Estimated by a model fitted to DFT

4H-SiC (space group P63mc), complex of substitutional magnesium on the silicon sublattice and tellurium in place of one silicon atom by surrogate HSE06 => complex binding energy with E_F at the valence band's top 0.11 eV